Output of a DFT surrogate for known or invented materials

compound	symmetry	case	functional	remark	result
Ba4Ga2O7	P2_1/c	potassium-for-barium substitution	ML-DD-RSH-CAM	further charges may be stable	(+/0) charge transition level above the VBM 1.34 eV
Ta5Ga2C3	R-3m	-	ML-r2SCAN	-	estimated band-gap energy 0.00 eV
hexagonal MoP(0001)/CaZn2Bi2(0001) (P-3m1)	-	-	ML-r2SCAN+rVV10 with HSE06 band edges	this method failed a lab check	n-type Schottky barrier 0.09 eV
GaAs0.3125P0.6875/Al0.8125Ga0.1875P on Ge(110)	-	-	ML-HSE06 + SOC	this method failed a lab check	valence band step from Al0.8125Ga0.1875P to GaAs0.3125P0.6875 0.60 eV